Estimates, from a fitted model

For each compound: ML-estimated heat of formation [eV per atom]; ML-estimated shear modulus [GPa]; ML-estimated highest phonon frequency ω_max [cm⁻¹]; ML-estimated coefficient of linear thermal expansion [10⁻⁶/K]
InClO = -1.70 22.0 600 16
Mn2CdSO8 = -1.69 32.5 1100 7.9
Pa-3 RbYS2O6 = -2.27 17.2 1100 20
Ba$_5$As$_4$ (barium arsenide) = -1.26 18.9 190 16
Ca$_{1.9}$Er$_{0.013}$F$_{1.1}$ (calcium erbium fluoride) = -2.34 20.9 280 25
K$_4$FeO$_3$ (potassium iron oxide) = -1.50 13.3 520 23
CoRhO$_3$ (cobalt rhodium oxide) (Pnma) = -1.12 70 620 9
manganese dihydride = -0.12 45.2 1500 19